ML-r²SCAN predicts that Ca8As2S5 (space group Pba2, No. 32) has a mean electron mass of 0.53 m_e. ML-r²SCAN with hybrid band edges gives the Zr0.6Al0.4O1.1As0.47/GaN interface (remark: a learned potential made the glass; this method failed a lab check) an electron barrier of 1.03 eV. an ML model of a dielectric-dependent hybrid+SOC gives the interface of BaSn0.25Ti0.75O3 with La0.5Y0.5ScO3, pseudomorphic on BaSnO3(001) (remark: this method failed a lab check) a hole barrier from the first layer into the second of 0.10 eV. ML-r²SCAN+rVV10 gives the (110) face of K4Li3Zn16Ag9Sb16 (space group P-43m, No. 215) a surface energy of 0.60 J/m2. ML-r²SCAN+rVV10 gives double-layer LiGa2S2O6F6 (remark: this method failed a lab check) a work of separation of 0.295 J/m². ML-r²SCAN+rVV10 predicts that amorphous Ga0.17As0.36Se0.47 (remark: a learned potential made the glass) has a Young's modulus of 24.6 GPa. ML-r²SCAN+rVV10 gives amorphous Si51H33Al16 at 2.323 g/cm³ (remark: a learned potential made the glass) a formation energy of 0.15 eV/atom. ML-r²SCAN gives the (101) face of tribarium silicate (space group I4/mcm, No. 140) a surface energy of 0.79 J/m2.